Surrogate-model predictions

{"compound": "4H-SiC", "space_group": "P6_3mc", "system": "(C_Si–Li_i) defect complex", "method": "surrogate HSE06", "binding energy (positive if they attract) (Fermi level at the conduction band's bottom) [eV]": 1.36}
{"compound": "monoclinic HfO2", "space_group": "P2_1/c", "system": "(Sr_Hf–Na_i) defect complex", "method": "ML-HSE06", "remark": "shallow levels aren't counted", "transition level above valence band (+2/+1) [eV]": 0.33}
{"compound": "alpha-Al2O3", "space_group": "R-3c", "system": "Cl on O's site next to interstitial O", "method": "ML-estimated HSE06", "binding energy (positive if they attract) (Cl_O(+1) + O_i(-2) → Cl_O–O_i(-1)) [eV]": 1.58}
{"compound": "wurtzite GaN", "space_group": "P6_3mc", "system": "(Lu_Ga–S_N) defect complex", "method": "ML-HSE06", "binding energy (positive if they attract) (Fermi level at the conduction band's bottom) [eV]": -0.16}